A fitted model's guesses for known or invented materials.

Q: What does ML-r2SCAN+rVV10 give for non-crystalline Ca–Al–Si–O–N (19 at.% Ca, 18.2 at.% Al, 7.1 at.% Si, 46.2 at.% O and 9.5 at.% N) (remark: a learned potential made the glass)?
A: The formation energy is -2.91 eV/atom.

Task: estimate the ML-r2SCAN+rVV10 result for non-crystalline SiCN:H (16 at.% Si, 62 at.% C, 5 at.% N and 17 at.% H, 2.061 g/cc) (remark: a learned potential made the glass).
Answer: formation energy 0.26 eV/atom

Q: What does ML-r2SCAN+rVV10 give for non-crystalline Sn₁₃.₂Zn₁₂.₈B₁₀.₈In₃.₂O₆₀.₁ (remark: a learned potential made the glass)?
A: The formation energy is -1.92 eV/atom.

Task: estimate the ML-r2SCAN result for a-FeTiSc (atomic ratio Fe:Ti:Sc = 82:12:6) (remark: a learned potential made the glass).
Answer: formation energy 0.06 eV/atom